Machine-learning estimates for real and hypothetical materials (not first-principles results)

ML-r²SCAN shifted to the HSE06 gap run on ScHgYS4 [Imma, no. 74] finished: estimated absorption onset energy minus bandgap = 0.097 eV
ML-r²SCAN+rVV10 shifted to the HSE06 gap run on C14H18ClNO3 [P-1, no. 2] finished: estimated absorption onset energy minus bandgap = 0.044 eV
ML-r²SCAN+U shifted to the HSE06 gap run on VHfSc2O6 [R3, no. 146] finished: estimated absorption onset energy minus bandgap = 0.052 eV
ML-r²SCAN+rVV10 shifted to the HSE06 gap run on NaGeNbO5 [P21/c, no. 14] finished: estimated absorption onset energy minus bandgap = 0.247 eV
ML-r²SCAN+rVV10 shifted to the HSE06 gap run on UZr2Sr2Ba2Cs4Se12 [P212121, no. 19] finished: estimated absorption onset energy minus bandgap = 0.183 eV
ML-r²SCAN+rVV10 shifted to the HSE06 gap run on AsCuS2 [Pnma, no. 62] finished: estimated absorption onset energy minus bandgap = 0.196 eV
ML-r²SCAN+U shifted to the HSE06 gap run on Mo4Tl2O13 [P31c, no. 159] finished: estimated absorption onset energy minus bandgap = 0.134 eV
ML-r²SCAN shifted to the HSE06 gap run on ZrSnEuRaO6 [F-43m, no. 216] finished: estimated absorption onset energy minus bandgap = 0.433 eV
ML-r²SCAN shifted to the HSE06 gap run on SrZnOS [Pbca] finished: estimated absorption onset energy minus bandgap = 0.058 eV
ML-r²SCAN shifted to the HSE06 gap + SOC run on TeS2O9 [P-1, no. 2] finished: estimated absorption onset energy minus bandgap = 0.066 eV
ML-r²SCAN+rVV10 shifted to the HSE06 gap run on SrCaSi3GeTe6 [C2/c] finished: estimated absorption onset energy minus bandgap = 0.186 eV
ML-r²SCAN shifted to the HSE06 gap run on KBeCO3F [P21, no. 4] finished: estimated absorption onset energy minus bandgap = 0.973 eV